Estimated by a model fitted to DFT

4H-SiC, nearest-neighbour pair of an interstitial Ni atom and a single Na interstitial | ML-predicted HSE06 | reaction energy gain for Na_i(+1) + Ni_i(0) → Na_i–Ni_i(+1): 0.3 eV
α-CaF2, C at a F site next to a Lu atom occupying a Ca site | surrogate HSE06 | binding energy (positive if they attract) (Fermi level at the conduction band's bottom): 0.86 eV
HfO2, interstitial Te atoms, q = +6, polar orthorhombic | ML-predicted HSE06 | migration barrier: 2.75 eV
hexagonal BN, C_B-Y_B complex | ML-HSE06 | binding energy (positive if they attract) (C_B(+1) + Y_B(0) → C_B–Y_B(+1)): 0.94 eV
monoclinic ZrO2, Lu_Zr-Be_i complex | ML-predicted HSE06 | binding energy (positive if they attract) (between neutral defects): 3.8 eV
zinc-blende SiGe, B on Si's site next to P on Si's site, an ordered alloy | estimated HSE06 | binding energy with the Fermi level at the conduction band's bottom: 0.28 eV
diamond cubic Si [Fd-3m], Cr_i-Si_i complex | estimated HSE06 | energy released by the reaction Cr_i(+1) + Si_i(+1) → Cr_i–Si_i(+2): 1.01 eV
diamond-cubic Ge [Fd-3m], V_Ge-C_i complex | ML-HSE06 | binding energy of the pair in charge state 0: 2.72 eV
β-Ga2O3, vacancy on the Ga sublattice directly beside substitutional C on the Ga site | estimated HSE06 (remark: shallow levels aren't counted) | E_C − ε(+1/0): 2.94 eV
WS2 [P63/mmc], migration of interstitial Sn, bulk 2H, charge +2 | ML-r2SCAN | migration barrier: 1.52 eV
hexagonal La2O3, first-neighbour pair formed by a single Ca atom replacing La and Hf on the La sublattice | ML-HSE06 | neutral complex dissociation energy: 4.6 eV
sapphire (Al2O3), S_O-H_i complex | ML-estimated HSE06 | defect-pair binding energy for S_O(0) + H_i(+1) → S_O–H_i(+1): 0.7 eV